# Predictions of a model fitted to DFT for possibly hypothetical materials (not first-principles results)

[ML-r2SCAN meta-GGA] Pd₂Ge contact to 6H-SiC (0001̄): interface energy = 1.54 J/m²
[ML-r2SCAN meta-GGA] CrP₂ contact to InAlP₂ (110): interface energy = 1.37 J/m²
[ML-r2SCAN meta-GGA] Ni₄B₃ contact to AlSb (001): interface energy = 0.91 J/m²
[ML-r2SCAN meta-GGA] ZrPd₃ contact to diamond (111): interface energy = 3.94 J/m²
[ML-r2SCAN meta-GGA] Zr3Cu4Si2 on AlP(001): interface energy = 0.46 J/m²
[ML-r2SCAN meta-GGA] Hf contact to GaN (0001̄): interface energy = -3.44 J/m²
[ML-r2SCAN meta-GGA] MoSi₂ contact to AlN (0001̄): interface energy = 2.83 J/m²
[ML-r2SCAN meta-GGA] TaPd₃ contact to AlGaAs₂ (110): interface energy = 0.62 J/m²
[ML-r2SCAN meta-GGA] Mo₂N contact to Si (001), with Ga segregated at the interface: interface energy = 0.99 J/m²
[ML-r2SCAN meta-GGA] Zr₃Au contact to F-terminated diamond (110): interface energy = -3.87 J/m²
[ML-r2SCAN meta-GGA] ZrPt₃ contact to GaN (101̄0): interface energy = 1.37 J/m²
[ML-r2SCAN meta-GGA] Ru contact to AlAs (110): interface energy = 1.39 J/m²
[ML-r2SCAN meta-GGA] La₅Si₃ contact to 4H-SiC (0001): interface energy = 1.51 J/m²
[ML-r2SCAN meta-GGA] IrO₂ contact to α-Ga₂O₃ (0001): interface energy = 1.25 J/m²
[ML-r2SCAN meta-GGA] ZrW2 on Ge(111): interface energy = 0.11 J/m²
[ML-r2SCAN meta-GGA] ScSe contact to InAlP₂ (001): interface energy = -0.14 J/m²